Machine-learning estimates, not calculations

Ta replacing Al adjacent to the vanadium interstitial in α-aluminum(III) oxide (R$\bar{3}$c, #167) was studied in estimated HSE06 (remark: shallow levels aren't counted), where its double acceptor level (-/2-) above E$_{v}$ equals 7.4 eV.

Ta on Zr's site next to a vacancy of Zr in HfZrO4 (Pc) (an ordered alloy) was studied in ML-HSE06, where its binding energy of the complex for $\mathrm{Ta_{Zr}}^{+}$ + $\mathrm{V_{Zr}}^{0}$ → ($\mathrm{Ta_{Zr}}$-$\mathrm{V_{Zr}}$)$^{+}$ (positive if bound) equals 0.28 eV.

Within ML-HSE06, the ($\mathrm{Ti_{Ga}}$–$\mathrm{N_{i}}$) defect complex in gallium monoarsenide is found to have a binding energy of the complex for $\mathrm{Ti_{Ga}}^{0}$ + $\mathrm{N_{i}}^{-}$ → ($\mathrm{Ti_{Ga}}$-$\mathrm{N_{i}}$)$^{-}$ (positive if bound) of 0.54 eV.

Within ML-estimated HSE06, C on O's site next to interstitial Fe in monoclinic ZrO2 (P21/c) is found to have a binding energy of the complex for $\mathrm{C_{O}}^{2-}$ + $\mathrm{Fe_{i}}^{+}$ → ($\mathrm{C_{O}}$-$\mathrm{Fe_{i}}$)$^{-}$ (positive if bound) of 1.22 eV.

Within estimated r²SCAN, interstitial vanadium diffusion in indium monophosphide (doubly positive) is found to have a migration barrier of 1.36 eV.

Within surrogate HSE06, the ($\mathrm{F_{O}}$–$\mathrm{Be_{i}}$) defect complex in fluorite ceric oxide is found to have a binding energy of the complex for neutral defects (positive if bound) of 0.2 eV.

Within ML-estimated HSE06, the ($\mathrm{Ba_{Hf}}$–$\mathrm{Sc_{Hf}}$) defect complex in hafnium(IV) oxide (Pca2$_{1}$, #29) (remark: shallow levels aren't counted) is found to have a transition level (-/3-) above E$_{v}$ of 1.84 eV.

The ($\mathrm{C_{Si}}$–$\mathrm{Sn_{Si}}$) defect complex in β-trisilicon tetranitride (P6$_{3}$/m, #176) was studied in estimated HSE06, where its binding energy of the complex for $\mathrm{C_{Si}}^{2-}$ + $\mathrm{Sn_{Si}}^{0}$ → ($\mathrm{C_{Si}}$-$\mathrm{Sn_{Si}}$)$^{2-}$ (positive if bound) equals 1.06 eV.